Surrogate-model predictions

compound  symmetry  case  theory  result
monoclinic HfO2  -  complex of Y at a site normally held by Hf and one Te atom in place of a host O atom at nearest-neighbour separation  estimated HSE06  energy lowering upon pairing, Te_O(0) + Y_Hf(-1) → Te_O–Y_Hf(-1) 0.32 eV
4H-SiC  P63mc  Bi_C-Ge_Si complex  ML-predicted HSE06  energy released by the reaction Bi_C(+1) + Ge_Si(0) → Bi_C–Ge_Si(+1) -0.07 eV
wurtzite ZnO  -  single Te atom replacing O with H at an interstitial site as its nearest neighbour  ML-estimated HSE06  pair binding energy at total charge +1 0.17 eV
zinc-blende InP  -  nearest-neighbor pair of substitutional fluorine on the phosphorus sublattice and barium on the indium site  estimated HSE06  binding energy (positive if they attract) (Ba_In(-1) + F_P(0) → Ba_In–F_P(-1)) 1.37 eV
HfZrO4  Pc  potassium substituting for zirconium paired with an oxygen interstitial, an ordered alloy  ML-estimated HSE06  binding energy of the +1 complex 1.66 eV
α-quartz SiO2  -  Cr interstitial next to a single Sn atom replacing Si  ML-HSE06  binding energy with pair and constituents neutral 1.58 eV
Si-I  -  Ga on Si's site next to interstitial Cl  ML-HSE06  binding energy (positive if they attract) (Ga_Si(-1) + Cl_i(+1) → Ga_Si–Cl_i(0)) 0.76 eV
α-Al2O3  R-3c  substitutional B on the Al sublattice next to substitutional Ge on the Al sublattice  ML-HSE06  energy gain upon B_Al(0) + Ge_Al(-1) → B_Al–Ge_Al(-1) 0.68 eV
wurtzite AlN  -  C occupying one Al site in the first coordination shell of one As atom in place of a host N atom  surrogate HSE06  Fermi-level-dependent binding energy at the valence band's top 1.29 eV
periclase (MgO)  -  extra K atom between lattice sites with the H interstitial as its nearest neighbour  estimated HSE06  Fermi-level-dependent binding energy at the valence band's top -0.19 eV
bulk 2H-MoS2  -  In on Mo's site next to Mg on Mo's site  ML-HSE06  binding energy with pair and constituents neutral 0.65 eV
CuAu-I ordered InGaAs2  -  Zn_Ga-Cr_i complex, an ordered alloy  ML-HSE06  binding energy, neutral complex from neutral partners 1.13 eV